Machine-learning estimates, not calculations

When I4/mmm SrGa4(112) on P4/nmm ThOS(001) is calculated with estimated r2SCAN+rVV10 (remark: this method failed a lab check: work of separation), the work of separation is 0.7 J/m². When C49 ZrSi2(021) grown on cubic MgAu(100) is calculated with estimated r2SCAN+rVV10, the work of separation is 2.1 J/m². When cubic FeRh(110) grown on tetragonal Cu2CdSiTe4(110) is calculated with estimated r2SCAN+rVV10 (remark: this method failed a lab check: work of separation), the work of separation is 1.7 J/m². We ran estimated r2SCAN+rVV10 on Cmcm Nb2B3(010) on Fm-3m Pd(110) and found that its work of separation is 4.8 J/m². We ran estimated r2SCAN+rVV10 on orthorhombic CaTi2O4(010) grown on trigonal SrMg2N2(0001) (remark: this method failed a lab check: work of separation) and found that its work of separation is 1.6 J/m². We ran estimated r2SCAN+rVV10 on hexagonal MoC(10-11) grown on perovskite Ti3AlC(100) and found that its work of separation is 4 J/m². When tetragonal Zr3Te(110) grown on orthorhombic CaZrO3(100) is calculated with estimated r2SCAN+rVV10 (remark: this method failed a lab check: work of separation), the work of separation is 2.1 J/m². We ran estimated r2SCAN+rVV10 on rock-salt LaBi(100) grown on orthorhombic Pd2B(110) and found that its work of separation is 1.7 J/m². We ran estimated r2SCAN+rVV10 on L12 NbRh3(100) grown on hexagonal CaP(10-10) (remark: this method failed a lab check: work of separation) and found that its work of separation is 3.1 J/m². When fcc Pt(110) grown on cubic PbTe(110) is calculated with estimated r2SCAN+rVV10 (remark: this method failed a lab check: work of separation), the work of separation is 2.2 J/m². We ran estimated r2SCAN+rVV10 on the NbC(110)/V(110) interface (remark: this method has passed no lab check, and failed one on pairs that react) and found that its work of separation is 5.3 J/m². We ran estimated r2SCAN+rVV10 on the Ta-terminated Ta2N(0001)/Ni(001) interface (remark: this method has passed no lab check, and failed one on pairs that react) and found that its work of separation is 5.7 J/m².